Crystal, Space group, Case, Method, Remark, Formation energy with Fermi level in mid gap [eV]
AgNbS3, "P31, No. 144", "N dopant on a S site, under the most favorable growth conditions for the defect", ML-r2SCAN with HSE06 band edges, further charges may be stable, 2.49